Values estimated by a neural network (not calculations)

ML-DFT (r2SCAN) gives O9 S3 Sc2 (No. 176) a hole eff. mass of 10.1 m_0.
ML-DFT (r2SCAN) predicts that LaCa on amorphous Al2O3 (remark: a learned potential made the glass; this method failed a lab check) has an effective work function of 3.32 eV.
ML-r²SCAN with HSE06 band edges predicts that Ca$_{2}$N on Ge (100) (remark: this method failed a lab check) has a barrier height Φ$_{Bn}$ of 0.41 eV.
ML-DFT (r2SCAN) predicts that La2Co2ZnC (Immm) (remark: without LO-TO splitting) has an ω$_{max}$(Γ) of 765 cm⁻¹.